Estimates for ideal, clean interfaces

calcium(111) on top of FeB-structured hafnium monosilicide (111) by ML-estimated r2SCAN+rVV10 (remark: this method has passed no lab check, and failed one on pairs that react) -> work of separation 1.9 J/m²
film of indium(110) (I4/mmm) on calcium cyanamide (112̄0) (R3̄m) by ML-estimated r2SCAN+rVV10 (remark: this method failed a lab check: work of separation) -> work of separation 0.5 J/m²